Approximate values from a learned model for possibly hypothetical materials (not first-principles results)

Fr3CeSc2Se6 [C2/m] | ML-r2SCAN+rVV10 shifted to the HSE06 gap | refractive index at 589 nm: 2.29
trigonal MgTlCd3InCl12 [No. 149] | ML-r2SCAN+rVV10 shifted to the HSE06 gap | refractive index at 589 nm: 1.85
triclinic Ge3P4Pb3O19 [No. 2] | ML-r2SCAN+rVV10 shifted to the HSE06 gap | refractive index at 589 nm: 1.86
hexagonal CsSH (cesium hydrosulfide) [No. 176] | ML-r2SCAN+rVV10 shifted to the HSE06 gap | refractive index at 589 nm: 1.80
monoclinic KRb3InF5 [No. 15] | ML-r2SCAN+rVV10 shifted to the HSE06 gap | refractive index at 589 nm: 1.62
tetragonal Sr4TiSb4 [No. 137] | ML-r2SCAN+rVV10 shifted to the HSE06 gap | refractive index at 589 nm: 3.66
C5H8LiNO4 [P212121] | ML-r2SCAN+rVV10 shifted to the HSE06 gap | refractive index at 589 nm: 1.58
orthorhombic Ba3Tl4Si3TeSe10 [No. 62] | ML-r2SCAN+rVV10 shifted to the HSE06 gap | refractive index at 589 nm: 2.90
BaLaInSe4 [P21/m] | ML-r2SCAN+rVV10 shifted to the HSE06 gap | refractive index at 589 nm: 2.72
trigonal Sr6N3Br2Cl [No. 164] | ML-r2SCAN shifted to the HSE06 gap | refractive index at 589 nm: 2.20
monoclinic Ba15Ca2C7I14N16 [No. 6] | ML-r2SCAN+rVV10 shifted to the HSE06 gap | refractive index at 589 nm: 2.01
monoclinic C12H4B2Br2F4 [No. 5] | ML-r2SCAN+rVV10 shifted to the HSE06 gap | refractive index at 589 nm: 2.00
Li3AgTi2Se6 [P-1] | ML-r2SCAN shifted to the HSE06 gap | refractive index at 589 nm: 3.44
hexagonal Sr4Mg3F14 [No. 189] | ML-r2SCAN shifted to the HSE06 gap | refractive index at 589 nm: 1.47
rhombohedral Ti4Fe8GeP3 [No. 166] | ML-r2SCAN shifted to the HSE06 gap | refractive index at 589 nm: 5.53
orthorhombic GaSCl [No. 58] | ML-r2SCAN shifted to the HSE06 gap + SOC | refractive index at 589 nm: 2.10
monoclinic Ca2PaAs3 [No. 12] | ML-r2SCAN+rVV10 shifted to the HSE06 gap | refractive index at 589 nm: 4.24
triclinic Sr(HSeO3)2 (strontium hydrogen selenite) [No. 2] | ML-r2SCAN+rVV10 shifted to the HSE06 gap | refractive index at 589 nm: 1.77
Al15SiAs9Se13 [Pmm2] | ML-r2SCAN+rVV10 shifted to the HSE06 gap | refractive index at 589 nm: 2.78
high-pressure Ama2 lithium tetrahydroborate | ML-r2SCAN shifted to the HSE06 gap | refractive index at 589 nm: 1.60
orthorhombic At4Pb3Se [No. 19] | ML-r2SCAN+rVV10 shifted to the HSE06 gap | refractive index at 589 nm: 3.57
monoclinic PtIBr [No. 14] | ML-r2SCAN+rVV10 shifted to the HSE06 gap | refractive index at 589 nm: 3.28
tetragonal NaLiZnGeS4 [No. 107] | ML-r2SCAN shifted to the HSE06 gap | refractive index at 589 nm: 2.24
rhombohedral HgCoTi(PO4)3 [No. 161] | ML-r2SCAN+U shifted to the HSE06 gap | refractive index at 589 nm: 2.02
rhombohedral MgZr(TeO4)3 [No. 161] | ML-r2SCAN shifted to the HSE06 gap | refractive index at 589 nm: 1.87
triclinic CaHf2O5 [No. 2] | ML-r2SCAN shifted to the HSE06 gap | refractive index at 589 nm: 1.98
C15H10BrFO2Te [P-1] | ML-r2SCAN+rVV10 shifted to the HSE06 gap | refractive index at 589 nm: 2.05
monoclinic BaSrP4W2O16 [No. 12] | ML-r2SCAN+U+rVV10 shifted to the HSE06 gap | refractive index at 589 nm: 1.85
NaLiPbCl6 [P312] | ML-r2SCAN+rVV10 shifted to the HSE06 gap | refractive index at 589 nm: 1.98
monoclinic CsKNa2I4 [No. 10] | ML-r2SCAN+rVV10 shifted to the HSE06 gap | refractive index at 589 nm: 1.83
Ag2TiO5 [Cc] | ML-r2SCAN shifted to the HSE06 gap | refractive index at 589 nm: 3.58
orthorhombic Ni3Ti2O7 [No. 36] | ML-r2SCAN shifted to the HSE06 gap | refractive index at 589 nm: 2.42